Surrogate-model predictions

Pm-3m NiAl(111) on Fm-3m ZrO2(111) was studied in ML-estimated r²SCAN+rVV10 (remark: this method failed a lab check: work of separation), where its work per unit area to separate the interface into two free surfaces equals 1.44 J m⁻². the PtTe (0001) [R3̄m]/TaSe₃ (102̄) [P2₁/m] interface was studied in ML-estimated r²SCAN+rVV10, where its work per unit area to separate the interface into two free surfaces equals 0.29 J m⁻². the ZrTe (101̄0) [P6̄m2]/MoO₃ (100) [Pnma] interface was studied in ML-estimated r²SCAN+rVV10 (remark: this method failed a lab check: work of separation), where its work per unit area to separate the interface into two free surfaces equals 0.83 J m⁻². Within ML-estimated r²SCAN+rVV10, P63/mmc Ti(10-10) on Fm-3m Pd(100) is found to have a work per unit area to separate the interface into two free surfaces of 5.49 J m⁻².